Properties predicted by machine learning for possibly hypothetical materials (not first-principles results).

At the ML-r2SCAN+rVV10 level, C10H22N2O4Zn (C2/c, No. 15) shows a CBM effective mass of 2.9 mₑ.
According to ML-r2SCAN+rVV10, a Li(110) coating on Sc2Si2O7(110) (remark: this method failed a lab check) has a separation work of 1.00 J m⁻².
At the ML-r2SCAN+U level, the (310) surface of Ba5P2OSe (Cmc21) shows a surface formation energy of 0.50 J m⁻².
According to ML-r²SCAN, CsGeTaS5 (P-1) has a compression modulus of 17.0 GPa.
According to ML-r²SCAN, Ir2Pd (Immm) has a plasma frequency ω_p of 7.29 eV.
At the ML-HSE06+SOC level, ZnTe/In0.4375Ga0.5625As on GaAs(001) (remark: this method failed a lab check) shows a ΔE_c (second layer relative to the first layer) of -0.99 eV.
At the ML-r²SCAN level, Gd3Sc5O12 (Ia-3d) (at 300 K) shows a κ_L (isotopically pure) of 2.34 W m⁻¹ K⁻¹.
According to ML-r2SCAN+rVV10, AlH2SI3 (P21, No. 4) has a formation energy of -0.53 eV atom⁻¹.
According to ML-r2SCAN+rVV10 with HSE06 band edges, I4/mmm NbGa3(001) on Cmc21 Sr2Nb2O7(010) (remark: this method failed a lab check) has a φ_Bn of -0.05 eV.
According to ML-r²SCAN, Ti2CoP (P21/m, No. 11) has an estimated energy band gap of 0.00 eV.
According to ML-r2SCAN+rVV10 on a learned potential's paths, As vacancy hopping in diarsenic triselenide (R-3m, No. 166) (ion charge: 3, path: the easiest) has a migration energy barrier of 0.90 eV.
At the ML-r2SCAN+rVV10 level, a neutral O vacancy in C24H23NO5S (P1) (O-rich) shows a formation enthalpy of 1.83 eV.
At the ML-r²SCAN level, V2Cu19Br14O15 (P-1) shows a m_h* of 6.6 mₑ.
According to ML-r²SCAN, Rh7Ga (Fm-3m, No. 225) has a plasma frequency ω_p of 7.13 eV.
According to ML-r²SCAN, ScGaCu3As3Pb3 (P4/nmm, No. 129) has an estimated energy band gap of 0.00 eV.
According to ML-r²SCAN, CuMo/a-ZrO2 (remark: a learned potential made the glass; this method failed a lab check) has a Φ_m,eff of 4.00 eV.
According to ML-r²SCAN, ordered Hf0.5Ti0.5O2(010) (Cmmm, No. 65) has a surface formation energy of 0.92 J m⁻².
According to ML-HSE06, Pd3YTe2 (P63/mmc) has an estimated energy band gap of 0.00 eV.
According to ML-r²SCAN, Ti4C2H (Fd-3m, No. 227) has a formation energy of -0.75 eV atom⁻¹.
According to ML-HSE06, Zn2WO5 (C2/c, No. 15) has a clamped-ion dielectric permittivity ε(∞) of 4.49.
According to ML-r²SCAN, amorphous Y51Bi49 oxynitride with 52% N (remark: a learned potential made the glass) has a zero-frequency dielectric constant of 24.5.
At the ML-r2SCAN+U level, aluminum orthoniobate (Pc, No. 7) shows a compression modulus of 181 GPa.
At the ML-r2SCAN with HSE06's shift level, amorphous Hf19Sn18Ge7Te56 (remark: a learned potential made the glass; this method failed a lab check) shows an estimated Tauc optical gap of 0.87 eV.
At the ML-r²SCAN level, Rb3Sc3Ti6Co6Sn4 (Cmc21, No. 36) shows a plasma frequency ω_p of 1.55 eV.
According to ML-r²SCAN, Na3Al2InTe6 (C2/m, No. 12) has a CBM effective mass of 0.43 mₑ.
At the ML model of a dielectric-dependent hybrid+SOC level, the interface of β-Al0.5Ga1.5O3 with β-Al1.25In0.5Ga0.25O3 grown on β-Ga2O3(010) (remark: this method failed a lab check) shows a ΔE_v (first layer relative to the second layer) of 0.22 eV.
At the ML-RPBE level, Ti2Co2Sn9Ir5(101) (Pmm2, No. 25) shows a ΔE_H (RPBE) of -0.53 eV.
At the ML-r2SCAN+rVV10 level, an Al(001) coating on baddeleyite-structured ZrO2(111) (remark: this method failed a lab check) shows a separation work of 1.01 J m⁻².
At the ML-HSE06 level, SrLaN2 (C2/m, No. 12) shows an estimated energy band gap of 0.63 eV.
According to ML-r2SCAN+rVV10, Pb2O3(10-1) [P21/c]/ZnIn2Se4(001) [I-4], lattice match 2 (remark: this method failed a lab check) has an ideal work of separation (W_sep) of 0.94 J m⁻².
At the ML-r²SCAN level, a-Si0.42Ta0.41Y0.17OxNy (N/(N+O) = 0.4) (remark: a learned potential made the glass) shows a formation energy of -2.25 eV atom⁻¹.
At the ML model of the study of a defect (r2SCAN, against HSE06's band edges) level, interstitial H in BeMoN2 (P63/mmc) (remark: further charges may be stable) shows a defect formation energy E_f (E_F at midgap, most favorable chemical potentials) of 3.20 eV.